However they are worded, all statements below give machine-learned estimates of the named method's results, not calculations or measurements. Some random noise has been added.

With ML-hybrid DFT (HSE06), the Eb (neutral pair from neutral constituents, positive means attraction) for Sn on Ge's site next to interstitial Ru in zinc-blende SiGe (F-43m, an ordered alloy) is about 0.2 eV.
Note that the ML-r2SCAN+rVV10 relaxed work of separation for an overlayer of Ag(001) on Ti-terminated Ti$_{5}$Si$_{3}$(0001) with H at a coverage of 1/2 ML at the buried interface (remark: this method has passed no lab check, and failed one on pairs that react) is about 1.9 J/m^2.
Next is diamond cubic Si (Fd-3m) containing Fe at an interstitial site attached to a monovacancy with four Mg substituted in its first shell, where ML-hybrid DFT (HSE06) puts the trapping energy (energy released when the neutral cluster binds one more neutral interstitial) at about 2.5 eV.
For the binding energy (positive if they attract) (between neutral defects) of a F–Cl defect pair (F_O–Cl_O) in cubic Sc2O3, ML-hybrid DFT (HSE06) yields 0.1 eV.
Checked the ML-hybrid DFT (HSE06) binding energy Eb (neutral pair from neutral constituents, positive = bound) for a pair made of the Co interstitial and the vanadium interstitial in Si-I and got about 1.43 eV.
ML-hybrid DFT (HSE06) binding energy E_b for neutral defects (isolated defects minus complex) for Nb on Ge's site next to interstitial Pt in zinc-blende SiGe (F-43m, an ordered alloy): 2.53 eV.
In the case of Sn(100) on B-terminated ScB$_{2}$(11$\bar{2}$1) with 2.9 atoms/nm² of H where the two meet (remark: not checked against measurements), the work of separation from ML-DFT (r2SCAN) is 1.3 J/m^2.
Result for Ag(001) deposited over an amount of Cl equivalent to 3/4 ML on tetragonal zirconia-type ZrO$_{2}$(001) (remark: not checked against measurements), ML-DFT (r2SCAN) level, relaxed adhesion energy (work per area to split the interface, minimized over which surface keeps the impurity): 0.2 J/m^2.
When interstitial Mn next to interstitial Ta in diamond-cubic Ge (Fd-3m) is treated with ML-hybrid DFT (HSE06), the complex binding energy (neutral pair from neutral constituents, positive means attraction) is 2.09 eV.
Our ML-DFT (r2SCAN) estimate of the best-site segregation energy for Zn occupying one Si site at the boundary between Si(111) and a film of NbNi$_{3}$ (remark: an idealized interface) is -1.6 eV.
As for the complex formed by a substitutional Ti impurity at the Zn site and a substitutional Li impurity at the Zn site in cubic ZnS, the Eb (neutral defects, positive means attraction) with ML-hybrid DFT (HSE06) comes out at about 3.6 eV.
Using ML-DFT (r2SCAN), we find that the segregation energy per dopant atom for vanadium at an interstitial site at the interface of CuAl on Si(001) (remark: an idealized interface) is about -1.8 eV.
Our ML-DFT (r2SCAN) estimate of the best-site segregation energy (interface minus semiconductor interior) for an extra Na atom between lattice sites sitting between the CoSi$_{2}$ (fluorite type) film and the Ge(110) surface (remark: an idealized interface) is about -0.65 eV.
If you need the Eb (neutral pair from neutral constituents, > 0 is attractive) for Br on N's site next to interstitial Na in h-BN (P63/mmc), ML-hybrid DFT (HSE06) gives about 1.69 eV.
Here the energy of segregation (dopant at the optimal interface site minus dopant in the semiconductor) for an interstitial Ti atom at the interface of Si(111) with an overlayer of LaCu$_{2}$ (remark: an idealized interface) is given by ML-DFT (r2SCAN) as about -0.6 eV.
This section concerns the Pt(001)/PtCoO$_{2}$(11$\bar{2}$0) junction incorporating 12.7 atoms/nm² of Mg (remark: this method has passed no lab check, and failed one on pairs that react), whose impurity-modified work of separation in ML-r2SCAN+rVV10 is 3.2 J/m^2.
